compound & symmetry & case & theory & result \\
\hline
Mg$_2$Hg & I4/mmm, tetragonal & (116)-oriented surface & ML-DFT-r2SCAN & adsorption energy E$_{ads}$ of H at the r2SCAN level -0.14 eV \\
Ag$_2$CdSnTe$_3$S & Cm, monoclinic & neutral Ag vacancy (V$_{\mathrm{Ag}}$), Ag-rich & ML-DFT-r2SCAN & defect formation energy 0.36 eV \\